ML-r2SCAN+U gives MgV₂SiO₈ (space group No. 122) a maximum sphere-projected spin moment of 0.93 μ_B. ML-r2SCAN+rVV10 shifted to the HSE06 gap predicts that CdGa2H2Br2 (space group C2/m) has a direct absorption onset at α = 1 μm⁻¹ of 2.62 eV.